Learned estimates of DFT results for possibly hypothetical materials (not simulated directly).

Calculations on SGaAl(01-12) surface (space group R-3m) with ML-r²SCAN yield a work function of 4.30 eV.